Estimates from a network trained on simulations for known or invented materials (not first-principles results):

At the ML-r2SCAN level, Rh₂Fe₂ZnMg₂Ca₂ [I4/mmm] shows a C13 of 45 GPa.
At the ML-r²SCAN+rVV10 level, Pd₄Sc₈SeS₃ [Pmmn] shows a C13 of 75 GPa.
At the ML-r2SCAN level, Ti3Ta2Mo3 [Imm2] shows a C13 of 140 GPa.
According to ML-r2SCAN, Ru₆Sn₁₃Ga₂ZrLa [R3m] has a C13 of 69 GPa.
At the ML-r2SCAN level, Al₁₀Ir₂Y [Cmcm] shows a C13 of 74 GPa.
At the ML-r2SCAN level, Al₂IrHf [Cmcm] shows a C13 of 132 GPa.
According to ML-r2SCAN, Al₃CuPd₂La₃ [P-62m] has a C13 of 66 GPa.
At the ML-r²SCAN+U level, PtCoBiO₆ [P4₂nm] shows a C13 of 138 GPa.
At the ML-r2SCAN level, ZnCoSr₂N [P4/mmm] shows a C13 of 23 GPa.
According to ML-r2SCAN, MgAgCu [P4/nmm] has a C13 of 78 GPa.
At the ML-r2SCAN level, Ga₃AgSc₄ [Pm] shows a C13 of 53 GPa.
According to ML-r²SCAN+rVV10, La₅CaSe₆ [C2/m] has a C13 of 57 GPa.
At the ML-r2SCAN level, Ga₇Ni₁₂Lu₂ [P-6] shows a C13 of 122 GPa.
According to ML-r2SCAN, YSc5Rh6 [Cmmm] has a C13 of 108 GPa.
According to ML-r²SCAN+rVV10, Cd₄HgSe₅ [R3m] has a C13 of 41 GPa.
At the ML-r2SCAN level, Sr2Pd6SnAs [R-3m] shows a C13 of 76 GPa.